GaInS3 (Cmc21), terbium on the indium site, at the chemical potential limit most favorable to the defect; ML-r²SCAN+rVV10 with HSE06 band edges (remark: further charges may be stable); defect formation energy at the valence band maximum (q = -1) 3.66 eV
Ir3YO6 (C2/m, #12); ML-r2SCAN; E_coh 5.72 eV per atom